| Compound | Space group | System | Functional | Surface formation energy [J m⁻²] |
|---|---|---|---|---|
| (10-13)-oriented Pt3Ta2Hf2 surface | P6/mmm | - | ML-DFT-r2SCAN | 2.26 |
| Ba2STe | P4/nmm | (001) surface | ML-DFT-r2SCAN | 0.25 |
| (102)-oriented Zn2CoMo surface | P4mm | - | ML-DFT-r2SCAN | 1.96 |
| Cs2PdPo2 | Immm | (010) surface | ML-r²SCAN+rVV10 | 0.35 |
| (10-13)-oriented WAuN2 surface | P63/mmc | - | ML-DFT-r2SCAN | 1.97 |
| ScOsB2 | Pnma | (001) surface | ML-DFT-r2SCAN | 2.79 |
| (110)-oriented Rh3ThN surface | Pm-3m | - | ML-r²SCAN+rVV10 | 1.94 |
| Hf5Sb2 | P2/c | (010) surface | ML-DFT-r2SCAN | 1.38 |